Within ML-r²SCAN+D3, melt-quenched amorphous Ga10Ge10Te44Se36 (at.%) (remark: a learned potential made the glass) is found to have a ΔE_f of -0.12 eV per atom. Pb2In4Cd2Mn [C2/m] was studied in ML-r2SCAN meta-GGA, where its bulk modulus B_0 equals 43.8 GPa.